Compound, Functional, Remark, Result
a-Ga0.78Zr0.13Ti0.09O1.273N0.225, ML-r²SCAN, a learned potential made the glass, predicted band gap including tail states 2.77 eV
a-Mg0.43Si0.33La0.19Sc0.05O0.725N0.483, ML-HSE06, a learned potential made the glass, predicted band gap including tail states 3.72 eV
a-GaO1.147N0.235, ML-HSE06, a learned potential made the glass, predicted band gap including tail states 3.39 eV
a-Al0.65Si0.35O1.157N0.346, ML-r²SCAN, a learned potential made the glass, predicted band gap including tail states 3.48 eV
a-(SiO2)0.492(MgO)0.462(Al2O3)0.026(TiO2)0.021, ML-r²SCAN, a learned potential made the glass, predicted band gap including tail states 3.76 eV
a-Ga32Sb24S44, ML-HSE06, a learned potential made the glass, predicted E_gap (excl. tail states) 1.98 eV
a-As33S67, ML-r2SCAN+D3, a learned potential made the glass, predicted E_gap (excl. tail states) 2.14 eV
a-(TiO2)0.55(SiO2)0.37(MgO)0.08, ML-r²SCAN, a learned potential made the glass, predicted band gap including tail states 2.97 eV
a-Ge19Si8Se73, ML-r2SCAN+D3, a learned potential made the glass, predicted E_gap (excl. tail states) 1.83 eV
amorphous Si40Al38La15Y7 oxide, ML-r²SCAN, a learned potential made the glass, predicted band gap including tail states 4.37 eV
amorphous Se41As14S45, ML-HSE06, a learned potential made the glass, predicted E_gap (excl. tail states) 2.51 eV
amorphous As81Al10La9 oxide, ML-r²SCAN, a learned potential made the glass, predicted band gap including tail states 3.38 eV